| Compound | Theory | Valence offset (film less substrate) [eV] |
|---|---|---|
| F$\bar{4}$3m ZnS (110) grown on Fm$\bar{3}$m CaO (100) | ML-r²SCAN+rVV10 with HSE06 band edges | 0.4 |
| R-3m Bi2Te3(0001) on Cmc21 Bi2SiO5(100) | ML-r²SCAN+rVV10 with HSE06 band edges | 2.1 |
| Fm$\bar{3}$m CdF$_{2}$ (111) grown on I$\bar{4}$2d CuInSe$_{2}$ (101) | ML-r²SCAN+rVV10 with HSE06 band edges | -4.1 |
| I4$_{1}$/a ZrGeO$_{4}$ (001) grown on Pm$\bar{3}$m BaSnO$_{3}$ (100), coincidence cell 2 | ML-r²SCAN+rVV10 with HSE06 band edges | -1.1 |
| Pnma BaI$_{2}$ (100) grown on Fm$\bar{3}$m Mg$_{2}$Si (111) | ML-r²SCAN+rVV10 with HSE06 band edges | -3.3 |
| P6$_{3}$mc ZnO (11$\bar{2}$0) grown on Pm$\bar{3}$m CsPbCl$_{3}$ (100) | ML-r²SCAN+rVV10 with HSE06 band edges | -1.8 |
| Pnma AlO$_{2}$H (100) grown on R$\bar{3}$m CuAlO$_{2}$ (01$\bar{1}$2) | ML-r²SCAN+rVV10 with HSE06 band edges | -2.9 |
| P6$_{3}$/mmc Li$_{3}$As (0001) grown on P$\bar{3}$m1 ZrS$_{2}$ (0001) | ML-r²SCAN+rVV10 with HSE06 band edges | 1.2 |
| P6$_{3}$/mmc WSe$_{2}$ (0001) grown on Fm$\bar{3}$m HfO$_{2}$ (110) | ML-r²SCAN+rVV10 with HSE06 band edges | 1.3 |
| P42/mnm ZnF2(100) on P42/mnm MgSb2O6(001), fit 2 | ML-r²SCAN+rVV10 with HSE06 band edges | -1.3 |
| I4/mmm Ba$_{2}$SnO$_{4}$ (001) grown on P6$_{3}$/mmc MoSe$_{2}$ (0001) | ML-r²SCAN+rVV10 with HSE06 band edges | -0.1 |
| Pnma GeS (100) grown on P6$_{3}$mc CdSe (11$\bar{2}$0) | ML-r²SCAN+rVV10 with HSE06 band edges | 0.9 |